Properties predicted by machine learning (not first-principles results).

With ML-r²SCAN, we obtain for largely disordered Ni3Al on amorphous Al2O3 (remark: a learned potential made the glass) an unrelaxed Wad of 1.83 J m⁻².
With ML-r²SCAN, we obtain for a neutral Sc vacancy in Sc9Co4Ga2Ge (P-6m2) (Sc-rich) a formation enthalpy of 1.46 eV.
With ML-r2SCAN+rVV10, we obtain for Hg3Te2F2 (I213) an effective mass of a hole (m*h) of 1.68 mₑ.
With ML-r²SCAN, we obtain for MnPd5 (Cmmm) a plasma frequency of 5.06 eV.
With ML-r2SCAN with HSE06 band edges, we obtain for the point defect V(Rb) in Rb9Y5Pu3ScS18 (P-1) (in the growth that favours it most) (remark: further charges may be stable) a formation energy with the Fermi level at midgap of 0.07 eV.
With ML-DD-RSH-CAM, we obtain for the point defect Si(Ge) in K3Ge(OH)S3·H2O (P-1) (remark: further charges may be stable) an ε(0/-) − Ev of 4.94 eV.
Calculations on Ta2VPt (Fm-3m) with ML-revTPSS yield a formation energy of -0.29 eV atom⁻¹.
Calculations on C23F16 (P-1) with ML-HSE yield a predicted electronic band gap of 2.69 eV.